Surrogate-model predictions for known or invented materials.

crystal; symmetry; case; functional; remark; result
amorphous Hf79Sc16P5 oxide; -; -; ML-r2SCAN+rVV10; a learned potential made the glass; Young's modulus 142 GPa
orthorhombic Zn2GdInS5; Cmc21; -; ML-r2SCAN+rVV10; -; hole mass 1.0 m_e
Cd4TeS3; R3m; -; ML-HSE06 with spin-orbit coupling where it matters, averaged at 300 K, over all directions; -; mean hole mass in HSE06 0.5 mₑ
amorphous SiO2/HfO2 stack with an oxide layer whose cations are 75% scandium and 25% strontium; -; -; ML-r²SCAN; "a learned potential made the glass; this method failed a lab check; the HfO2 is largely crystalline"; threshold shift -0.45 V
ZnSiN2(100) covered by SrGeTeO6(11-20), coincidence cell 2; -; -; ML-r2SCAN+rVV10; this method failed a lab check; work of separation 2.3 J/m²
rhombohedral YMg3AsP2; R3m; -; ML-DD-RSH-CAM with spin-orbit coupling; -; predicted band gap 1.4 eV
CdO(100) covered by BiO2(111); -; -; ML-r2SCAN+rVV10; this method failed a lab check; work of separation 1.0 J/m²
Mo(110) contact to 1L TiS3; -; -; ML-r2SCAN+rVV10 with HSE06 band edges; this method failed a lab check; electron barrier -0.1 eV
tetragonal Tb3Co6Si2P4; P4/nmm; -; ML-r²SCAN; 4f levels left out; predicted band gap 0.0 eV
hexagonal GdScUO6 (10-11) surface; P63; from the bulk band edges; ML-HSE; -; ionization potential 7.5 eV
β-Al0.75In0.5Ga0.75O3–β-Ga2O3 heterointerface on β-AlGaO3(001); -; -; an ML model of a dielectric-dependent hybrid+SOC; this method failed a lab check; electron barrier from the first layer into the second 0.0 eV
triclinic Lu11Y5O24 (001) surface; P1; from the bulk band edges; ML-HSE; -; ionization potential 5.7 eV
monoclinic RbCu3Se2; C2; -; ML-r2SCAN+rVV10; -; shear modulus 14 GPa
glassy Si0.96Mg0.04O1.22N0.5; -; -; ML-r²SCAN; a learned potential made the glass; formation energy -2.3 eV/atom
Ba3Sr2Ga15Co2Cu3; Cmcm; -; ML-r2SCAN+rVV10; -; energy of formation -0.4 eV per atom
rhombohedral SrCa3Nd6C9O18; R32; -; ML-r²SCAN; -; mean electron mass 3 electron masses